Surrogate-model predictions

4H-SiC, diffusion of the O_Si-V_Si complex, -2 charge state | ML-r2SCAN | migration barrier 6.04 eV
rutile GeO2, diffusion of the Ga_Ge-V_Ge complex, -5 charge state | ML-HSE06 | migration barrier 2.53 eV
bixbyite Y2O3, migration of the tungsten interstitial, neutral | ML-r2SCAN | migration barrier 1.95 eV
orthorhombic NiSi, diffusion of the Ge_Ni-V_Ni complex | ML-predicted r2SCAN | migration barrier 2.35 eV
WC-type TaN, diffusion of the Ti_N-V_N complex | estimated r2SCAN | migration barrier 4.93 eV
BeO (P63mc), Br migration by the interstitial mechanism, wurtzite, charge +3 | surrogate r2SCAN | migration barrier 2.33 eV
bixbyite In2O3, migration of the carbon interstitial, +4 charge state | estimated r2SCAN | migration barrier 1.76 eV
InP (F-43m), W migration by the interstitial mechanism, zinc-blende, charge +6 | ML-estimated HSE06 | migration barrier 2.68 eV
ZnSe (F-43m), C migration by the interstitial mechanism, zinc-blende, charge +2 | surrogate r2SCAN | migration barrier 0.83 eV
ordered crystalline ZnGaInO4, migration of the tantalum interstitial, +4 charge state | estimated r2SCAN | migration barrier 1.42 eV
diamond-cubic C, migration of the chromium interstitial, +1 charge state | ML-estimated HSE06 | migration barrier 1.93 eV
orthorhombic YF3, migration of the tantalum interstitial, +5 charge state | ML-r2SCAN | migration barrier 2.61 eV
hexagonal BN, diffusion of the Se_N-V_N complex, +2 charge state | ML-r2SCAN | migration barrier 5.56 eV
fluorite-type CoSi2, diffusion of the As_Co-V_Co complex | estimated r2SCAN | migration barrier 3.05 eV
AlAs, migration of the germanium interstitial, +4 charge state | ML-predicted r2SCAN | migration barrier 1.94 eV
β-Ga2O3, migration of the tantalum interstitial, +2 charge state | surrogate r2SCAN | migration barrier 1.17 eV
bulk 2H-WSe2, migration of the phosphorus interstitial, +1 charge state | surrogate r2SCAN | migration barrier 1.09 eV
ZrO2 (P42/nmc), Al migration by the interstitial mechanism, tetragonal, charge +1 | ML-predicted r2SCAN | migration barrier 1.85 eV